Task: estimate the ML-DFT (r2SCAN) result for the a-SiO2/a-HfO2 heterostructure with a ternary oxide interlayer of 50 cation% La and 50 cation% Zr (remark: a learned potential made the glass; this method failed a lab check; the HfO2 is largely crystalline).
Answer: threshold shift -0.40 V

Task: estimate the ML-r²SCAN with HSE06's shift result for TiO2–GeO2–SiO2–Nb2O5 glass (43.6 mol% TiO2, 37.2 mol% GeO2, 12.8 mol% SiO2, 6.4 mol% Nb2O5) (remark: a learned potential made the glass; this method failed a lab check).
Answer: estimated Tauc gap 4.4 eV

Task: estimate the ML-r²SCAN+rVV10 with HSE06 band edges result for the Rh (110)–1L PtSe2 interface (remark: this method failed a lab check).
Answer: electron barrier 1.1 eV

Q: What does ML-DFT (r2SCAN) give for Sc3InP (space group Pm-3m)?
A: The bulk modulus is 84 GPa.